A (001)-oriented surface of Ti8PdMg3 (#123) was studied in ML-r2SCAN, where its electron work function equals 3.5 eV.
The (021) surface of V2WCr3 (Cmmm) was studied in ML-r2SCAN, where its electron work function equals 3.8 eV.
A (110)-oriented surface of Zr2Ga3Si3NO7 (#123) was studied in ML-r2SCAN, where its electron work function equals 3.9 eV.
The (0001) surface of Mg2TaB4 (R-3m) was studied in ML-r2SCAN, where its electron work function equals 4.3 eV.
Within ML-r²SCAN+rVV10, a (111)-oriented surface of ZrCu2Zn (#225) is found to have an electron work function of 4.6 eV.
Within ML-r²SCAN+rVV10, a (210)-oriented surface of CuPd7S8 (#6) is found to have an electron work function of 5.5 eV.
The (100) surface of ZrLaBe (Pnma) was studied in ML-r2SCAN, where its electron work function equals 2.7 eV.
Within ML-r2SCAN, a (20-1)-oriented surface of Ru7Ga3 (#12) is found to have an electron work function of 4.7 eV.